Estimates, from a fitted model

Each compound, then its ML-estimated bandgap [electron volts]
FeYbHgSe3: 1.1
CsLi0.3W1.7O6: 3.5
FeTe0.99S0.01: 0.55
LiNbS3: 1.1
WSe1.9Te0.1: 1.5
ZnH4SeO6: 5.0
Cs2AlAg6PS8: 2.2
Sr3MgMnO6: 2.5
TiSnO3.96S0.04: 3.4
GdI0.09Cl2.91: 5.3
Ag1.8Cu0.2Se: 0.46
Ca2Bi2S5: 1.3
Ca5Au3O9F: 2.5
KCu2YBr2O3: 2.0
Li1.8Ag0.2In2GeSe6: 2.2
ordered Ba0.5Ca0.5S: 4.0
KNdTe1.95Se0.05: 2.2
Nd(AlO2)3: 6.3
Ge0.9468As0.0498Te: 0.71
MnGaO2I: 3.3
Ba4GaAgSe6: 2.3
Y2MnS4: 2.6
Nd2Pb3O9: 2.1
Ca3Fe2I3N3: 1.8